# Predictions of a model fitted to DFT for real and hypothetical materials (not first-principles results)

glassy Ga₁₆Si₄₉S₃₅ by ML-hybrid DFT (HSE06) (remark: a learned potential made the glass) -> estimated bandgap energy with band tails omitted 2.18 eV
amorphous As64Ge1Se29S6 by ML-r2SCAN+D3 (remark: a learned potential made the glass) -> estimated bandgap energy with band tails omitted 1.50 eV